| crystal | symmetry | method | formation energy from the elements [eV/atom] |
|---|---|---|---|
| Cr4CuInOS7 | R3m | ML-r2SCAN | -1.06 |